crystal & theory & remark & result \\
\hline
interface of β-Al₀.₅Ga₁.₅O₃ with β-Al₁.₂₅Ga₀.₇₅O₃ grown on β-Ga₂O₃(2̄01) & an ML model of a dielectric-dependent hybrid+SOC & this method failed a lab check & valence band offset of β-Al₀.₅Ga₁.₅O₃ with respect to β-Al₁.₂₅Ga₀.₇₅O₃ 0.25 eV \\
interface of β-Al₀.₂₅In₀.₂₅Ga₁.₅O₃ with β-AlIn₀.₂₅Ga₀.₇₅O₃ grown on β-AlGaO₃(001) & an ML model of a dielectric-dependent hybrid+SOC & this method failed a lab check & valence band offset of β-Al₀.₂₅In₀.₂₅Ga₁.₅O₃ with respect to β-AlIn₀.₂₅Ga₀.₇₅O₃ 0.16 eV \\
β-Al0.25In0.25Ga1.5O3/β-Al1.25In0.5Ga0.25O3 on β-Al0.5In0.5GaO3(−201) & an ML model of a dielectric-dependent hybrid+SOC & this method failed a lab check & valence band offset of β-Al₀.₂₅In₀.₂₅Ga₁.₅O₃ with respect to β-Al₁.₂₅In₀.₅Ga₀.₂₅O₃ 0.12 eV \\
interface of β-Ga₂O₃ with β-Al₁.₅Ga₀.₅O₃ grown on β-Al₁.₅Ga₀.₅O₃(001) & an ML model of a dielectric-dependent hybrid+SOC & this method failed a lab check & valence band offset of β-Ga₂O₃ with respect to β-Al₁.₅Ga₀.₅O₃ 0.30 eV \\
interface of SrZr₀.₅Sn₀.₅O₃ with PbSnO₃ grown on PbHfO₃(001) & an ML model of a dielectric-dependent hybrid+SOC & this method failed a lab check & valence band offset of SrZr₀.₅Sn₀.₅O₃ with respect to PbSnO₃ -1.14 eV \\
interface of LaGaO₃ with NaTaO₃ grown on Ba₀.₅Pb₀.₅Ti₀.₂₅Ge₀.₇₅O₃(001) & an ML model of a dielectric-dependent hybrid+SOC & this method failed a lab check & valence band offset of LaGaO₃ with respect to NaTaO₃ 0.23 eV \\
interface of PbHf₀.₂₅Sn₀.₇₅O₃ with SrHfO₃ grown on SrTiO₃(001) & an ML model of a dielectric-dependent hybrid+SOC & this method failed a lab check & valence band offset of PbHf₀.₂₅Sn₀.₇₅O₃ with respect to SrHfO₃ 1.01 eV \\
interface of NaTaO₃ with Y₀.₅Bi₀.₅Sc₀.₂₅In₀.₇₅O₃ grown on SrHf₀.₅Ti₀.₅O₃(001) & an ML model of a dielectric-dependent hybrid+SOC & this method failed a lab check & valence band offset of NaTaO₃ with respect to Y₀.₅Bi₀.₅Sc₀.₂₅In₀.₇₅O₃ -0.90 eV \\
interface of β-AlGaO₃ with β-Al₀.₅In₀.₅GaO₃ grown on β-Ga₂O₃(2̄01) & an ML model of a dielectric-dependent hybrid+SOC & this method failed a lab check & valence band offset of β-AlGaO₃ with respect to β-Al₀.₅In₀.₅GaO₃ -0.58 eV \\
BaZrO3/Sr0.5Pb0.5HfO3 on PbSnO3(001) & an ML model of a dielectric-dependent hybrid+SOC & this method failed a lab check & valence band offset of BaZrO₃ with respect to Sr₀.₅Pb₀.₅HfO₃ -1.20 eV \\
β-Ga2O3/β-Al0.25In0.5Ga1.25O3 on β-Ga2O3(001) & an ML model of a dielectric-dependent hybrid+SOC & this method failed a lab check & valence band offset of β-Ga₂O₃ with respect to β-Al₀.₂₅In₀.₅Ga₁.₂₅O₃ -0.19 eV \\
Ba0.5Pb0.5Hf0.5Ti0.5O3/Ba0.5Sr0.5Zr0.75Sn0.25O3 on PbTiO3(001) & an ML model of a dielectric-dependent hybrid+SOC & this method failed a lab check & valence band offset of Ba₀.₅Pb₀.₅Hf₀.₅Ti₀.₅O₃ with respect to Ba₀.₅Sr₀.₅Zr₀.₇₅Sn₀.₂₅O₃ 1.14 eV \\